non-crystalline Ge<sub>9</sub>Sb<sub>34</sub>Te<sub>40</sub>S<sub>17</sub> | ML-r2SCAN+D3 (remark: a learned potential made the glass) | formation energy -0.06 eV atom⁻¹
Fr<sub>2</sub>Pd<sub>3</sub>Se<sub>4</sub> (space group Fmmm), T = 300 K | ML-r2SCAN+rVV10 | monoisotopic lattice thermal conductivity 1.67 W/mK